These calculated values have been blurred a little, so none is exact.

Turning to VB2 (10-11) (P6/mmm) on KN3 (112) (I4/mcm) (remark: this method failed a lab check: a barrier's change between two metals on one substrate), the approximate r2SCAN+rVV10 with HSE06 band edges barrier height ΦBn amounts to about 2.38 eV.
Applied to the junction between InGaSb (In fraction 0.0625) and Al0.8125Ga0.1875As0.0625Sb0.9375, strained to Al0.625Ga0.375Sb (001), approximate HSE06+SOC gives the valence band lineup (In0.0625Ga0.9375Sb measured from Al0.8125Ga0.1875As0.0625Sb0.9375) as 0.26 eV.
Modelling the V_O-V_Zn associate in zincite (ZnO) with approximate r²SCAN, one finds that the minimum energy found with respect to the nearest pair for charge 0 and defect–defect distance 4.57 Å is about 1.19 eV.
With the approximate r2SCAN+rVV10 with HSE06 band edges functional, the barrier height ΦBp for monolayer PbI2/Rh (111) (remark: this method failed a lab check: a barrier's change between two contacts, against spectra) works out to about 2.64 eV.
In this work, the conduction band lineup (PtSe2 measured from GaTe) for the 2D heterostructure PtSe2/GaTe at the approximate r2SCAN+rVV10 with HSE06 band edges level is about -0.51 eV.
Density functional theory with approximate r²SCAN puts the work per unit area to separate the interface without relaxation for amorphous Al2O3 with a largely disordered Mg3Mo metal gate (remark: a learned potential made the glass) at about 2.35 J m⁻².
The approximate r²SCAN trap level Et − Ev (+/0) for the As_Si-V_Si associate in alpha-quartz SiO2 (P3221, No. 154) (remark: As_Si–v_Si(+1) may not be converged) is about 2.1 eV.
The approximate HSE06 data give the complex binding energy for neutral pair from neutral constituents (positive means attraction) for the S_O-V_Zn associate in B4 ZnO (remark: S_O–v_Zn can rearrange into a lower defect) as about 2.4 eV.
[approximate r²SCAN] The complex binding energy for F_O^{+} + V_La^{-} → (F_O–V_La)^{0} (positive means attraction) for the F_O-V_La associate in A-type La2O3 (remark: the host may rearrange around F_O–v_La(0); F_O–v_La can rearrange into a lower defect; the host may rearrange around v_La(-1)) is 0.23 eV.
We report the approximate HSE06+SOC valence band lineup (Si0.8125Ge0.1875 measured from Si0.65625Ge0.34375) for the junction between SiGe (Ge fraction 0.1875) and SiGe (Ge fraction 0.34375), strained to Si0.75Ge0.25 (001) as about -0.1 eV.
If approximate r²SCAN is used for the Al_Hf-V_O associate in polar orthorhombic HfO2 (Pca21, No. 29), the resulting trap level Et − Ev (−/3−) is about 5.1 eV.
We report the approximate PBE0 complex binding energy for B_Si^{0} + Ge_Si^{0} → (B_Si–Ge_Si)^{0} (positive means attraction) for the B_Si-Ge_Si associate in quartz (SiO2) (P3221, No. 154) as about 0.11 eV.
Turning to indium replacing silicon at site 2 (surrounded by 3 Co and 4 Si) in atomic plane 1 of sample 1 of an amorphous Co0.50Si0.50 contact on silicon, the approximate HSE06+SOC segregation energy ΔE_seg vs. bulk amounts to about -0.94 eV.
